Values estimated by a neural network (not calculations).

| crystal | space group | method | result |
|---|---|---|---|
| rhombohedral NiCu2Au | R3 | ML-r2SCAN | reflectance at 633 nm 65 % |
| Cr4NiPdPt12 | Fmmm | ML-r2SCAN | ε2 at 3 eV excluding the intraband (Drude) term 15 |